These calculated values have been blurred a little, so none is exact

Compound  Space group  Case  Functional  Remark  Result
HfSiO4  I41/amd  single O vacancy next to the O vacancy  approximate HSE06  -  binding energy (Fermi level at the valence band's top) 0.97 eV
h-BN  P63/mmc  Mg at a site normally held by B next to the B monovacancy  approximate HSE06  Mg_B–v_B(-2) may not be converged; Mg_B–v_B can rearrange into a lower defect; v_B can rearrange into a lower defect  fixed-charge binding energy (q = -2) 1.93 eV
monoclinic Ga2O3  -  Li on Ga's site next to S on O's site  approximate HSE06  Li_Ga–S_O(+6) may not be converged; Li_Ga–S_O(+4) has rearranged away from the named sites  ε(+6/+4) above the valence band maximum 0.41 eV
monoclinic HfO2  P21/c  Nb substituting for Hf in the first coordination shell of substitutional Sn on the Hf site  approximate HSE06  -  transition level below conduction band (+1/0) 2.39 eV
diamond cubic Si  Fd-3m  single C interstitial and Sb at a site normally held by Si side by side  approximate HSE06  -  depth of the +2/+1 level below the CBM 0.9 eV
wurtzite AlN  -  interstitial H atom paired with a vacant Al site at nearest-neighbour distance  approximate HSE06  -  E(-1/-2) − E_VBM 2.38 eV
diamond  -  vacancy on the C site paired with a H interstitial  approximate HSE06  v_C–H_i(-3) may not be converged  transition level below conduction band (-2/-3) 0.22 eV
zinc-blende InP  F-43m  complex of sulfur substituting for phosphorus and a vacancy on the phosphorus site  approximate HSE06  at or just beyond a band edge in HSE06  E_C − ε(+4/+2) 1.04 eV